Machine-learning estimates, not calculations

Calculations on migration of the zirconium interstitial in α-quartz O2Si (P3_221) (q = +1) with ML-estimated DFT-HSE06 yield a migration barrier of 0.56 eV.

With estimated DFT-r2SCAN, we obtain for migration of the cobalt interstitial in ordered zinc-blende Si0.5Ge0.5 (F-43m) (q = +3) a migration barrier of 1 eV.

Calculations on migration of the boron interstitial in TeZn (q = +3) with estimated DFT-r2SCAN yield a migration barrier of 0.91 eV.

Calculations on vacancy-assisted diffusion of substitutional carbon on oxygen sites in monoclinic O2Zr (P2_1/c) (q = +2) with ML-predicted DFT-HSE06 yield a migration barrier of 2.25 eV.

Calculations on vacancy-assisted diffusion of substitutional tungsten on scandium sites in bixbyite O3Sc2 (Ia-3) (q = 0) with ML-DFT-HSE06 yield a migration barrier of 3.51 eV.

With ML-estimated DFT-r2SCAN, we obtain for B migration by the vacancy mechanism in Ru (P63/mmc) (hcp, on Ru's site, paired with a vacancy of Ru) a migration barrier of 1.59 eV.

Calculations on vacancy-assisted diffusion of substitutional tantalum on cadmium sites in CdTe (q = 0) with surrogate DFT-r2SCAN yield a migration barrier of 1.46 eV.

Calculations on vacancy-assisted diffusion of substitutional lutetium on nitrogen sites in rock-salt NZr (Fm-3m) with estimated DFT-r2SCAN yield a migration barrier of 4.2 eV.